Surrogate-model predictions

Crystal, Functional, Work of separation [J/m²]
Ni2B(101) on top of Ni3S2(10-11), ML-estimated r2SCAN+rVV10, 2.8